Hf₂N₃Ga [P4/mmm] by ML-r2SCAN -> enthalpy of formation -1.31 eV per atom
K3ZnNp2S6 [C2/m] by ML-r2SCAN+rVV10 -> enthalpy of formation -1.66 eV per atom